Surrogate-model predictions

estimated HSE06 run on cubic Y2O3, one Fe atom in place of a host Y atom immediately neighbouring Na at an interstitial site finished: neutral complex dissociation energy = 3.07 eV
ML-estimated HSE06 run on zinc-blende ZnSe, niobium replacing a zinc atom beside lutetium replacing a zinc atom finished: binding energy associated with Lu_Zn(+1) + Nb_Zn(0) → Lu_Zn–Nb_Zn(+1) = 0.16 eV
ML-estimated HSE06 run on zinc-blende GaAs (F-43m), N at a site normally held by As in the first coordination shell of a single Cr interstitial (remark: shallow levels aren't counted) finished: depth of the +2/+1 level below the CBM = 1.33 eV
estimated r2SCAN run on wurtzite ZnO, interstitially diffusing Ti with charge +4 finished: diffusion barrier = 1.4 eV
ML-predicted r2SCAN run on InGaZnO4, +1 state of Mn on interstitial sites, ordered crystalline finished: hopping barrier for long-range diffusion = 0.55 eV
surrogate HSE06 run on 2H-AlN, niobium at an aluminum site next to scandium in place of one aluminum atom (remark: shallow levels aren't counted) finished: ε(+1/0) referenced to the valence band edge = 3.76 eV
ML-HSE06 run on c-In2O3, I on O's site next to K on In's site finished: E_B (neutral) = 3.34 eV
ML-HSE06 run on litharge-type SnO, Sb on Sn's site next to Y on Sn's site finished: Fermi-level-dependent binding energy at the valence band's top = -0.17 eV
ML-predicted HSE06 run on 4H-SiC, Bi_Si-Ni_i pair finished: binding energy (positive if they attract) (Bi_Si(+1) + Ni_i(+1) → Bi_Si–Ni_i(+2)) = -0.39 eV
ML-predicted hybrid DFT (HSE06) run on C (Fd-3m), vanadium (V, which isn't a vacancy) on C's site next to interstitial Cr finished: binding energy (positive if they attract) (vanadium_C(0) + Cr_i(+1) → vanadium_C–Cr_i(+1)) = 2.42 eV
ML-predicted HSE06 run on bulk hexagonal BN, Nb at a site normally held by B immediately neighbouring one Zr atom in place of a host B atom finished: fixed-charge binding energy for Nb_B(0) + Zr_B(0) → Nb_B–Zr_B(0) = 1.4 eV
estimated HSE06 run on anatase TiO2 (I41/amd), 1NN complex of Na at a site normally held by Ti with Hf on the Ti sublattice finished: energy lowering upon pairing, Hf_Ti(0) + Na_Ti(+1) → Hf_Ti–Na_Ti(+1) = -0.01 eV
ML-HSE06 run on hexagonal lanthanum oxide, vanadium interstitial defect paired with a missing O atom finished: association energy ((v_O–vanadiumᵢ)[0] formed from v_O[0] + vanadiumᵢ[0], positive = bound) = 0.77 eV
surrogate HSE06 run on germanium, B occupying one Ge site with an interstitial Na atom as its nearest neighbour finished: binding energy (Fermi level at the valence band's top) = 0.26 eV
ML-estimated HSE06 run on tetragonal SrTiO3, Be on Sr's site next to C on O's site finished: neutral-state association energy = 1.06 eV
ML-predicted HSE06 run on zinc-blende GaP (F-43m), first-neighbour pair formed by the Zn_Ga substitutional defect and Ag substituting for Ga (remark: shallow levels aren't counted) finished: -1/-2 thermodynamic level (from VBM) = 0.6 eV
ML-HSE06 run on fluorite CaF2, C_i defect in the first coordination shell of a single Sr atom replacing Ca (remark: shallow levels aren't counted) finished: transition level above valence band (+3/+2) = 2.32 eV
ML-HSE06 run on zinc-blende SiGe, Mg atom occupying a Ge site beside substitutional Lu on the Si sublattice, an ordered alloy finished: binding energy (positive if they attract) (between neutral defects) = 1.3 eV
estimated HSE06 run on cubic Sc2O3 (Ia-3), extra Ni atom between lattice sites directly beside substitutional Mg on the Sc site finished: binding energy (positive if they attract) (between neutral defects) = 3.51 eV
ML-predicted HSE06 run on α-quartz SiO2, Hf_Si substitution beside B substituting for Si (remark: shallow levels aren't counted) finished: transition level above valence band (0/-1) = 2.1 eV
estimated HSE06 run on Hf0.5Zr0.5O2 in hafnia's polar orthorhombic form, with Hf and Zr in alternate (001) planes, Ca_Zr-V_Zr complex finished: binding energy of the pair in charge state -3 = 0.31 eV
surrogate HSE06 run on monoclinic HfO2, Nb on Hf's site next to interstitial Ni (remark: shallow levels aren't counted) finished: +3/+2 level relative to the VBM = 2.04 eV
surrogate HSE06 run on β-Ga2O3, Mo on the Ga site beside Mo in place of one Ga atom (remark: shallow levels aren't counted) finished: thermodynamic charge transition level (+4/+3) from the valence band = 1.51 eV
ML-HSE06 run on corundum (Al2O3), complex of Si on the Al site and a Te_O substitution finished: pair binding energy (Si_Al(+1) + Te_O(+4) → Si_Al–Te_O(+5)) = -1.04 eV
ML-predicted HSE06 run on rhombohedral LaAlO3, Mg at a site normally held by Al and one Si atom in place of a host La atom on neighbouring sites finished: binding energy (attraction positive) for Mg_Al(+1) + Si_La(+2) → Mg_Al–Si_La(+3) = 0.71 eV
ML-HSE06 run on m-ZrO2, Sc_Zr substitution beside P replacing a Zr atom (remark: shallow levels aren't counted) finished: thermodynamic charge transition level (+2/+1) from the valence band = 0.28 eV
estimated HSE06 run on wurtzite GaN, nearest-neighbour configuration of substitutional Hf on the Ga site and one O atom in place of a host N atom (remark: shallow levels aren't counted) finished: ε(+2/0) referenced to the valence band edge = 3.06 eV
ML-HSE06 run on wurtzite BeO, complex of silicon at an oxygen site and an extra, interstitial hydrogen atom (remark: shallow levels aren't counted) finished: position of the +7/+5 level above the VBM = 0.31 eV
surrogate HSE06 run on MgO (Fm-3m), Re_Mg-Na_i complex finished: binding energy associated with Re_Mg(+3) + Na_i(+1) → Re_Mg–Na_i(+4) = -1.2 eV
estimated HSE06 run on HfSiO4 (I41/amd), complex of W substituting for Hf and a F atom at an interstitial site (remark: shallow levels aren't counted) finished: -1/-2 transition level relative to the CBM (downward) = 1.32 eV
ML-predicted HSE06 run on 2H-MoS2 (P63/mmc), 1NN complex of Al at a site normally held by Mo with substitutional C on the S site finished: fixed-charge binding energy for Al_Mo(-1) + C_S(0) → Al_Mo–C_S(-1) = 0.61 eV
ML-predicted HSE06 run on orthorhombic Si2N2O, nearest-neighbour pair of La on the Si sublattice and interstitial Cr finished: binding energy (positive if they attract) (Fermi level at the valence band's top) = 0.18 eV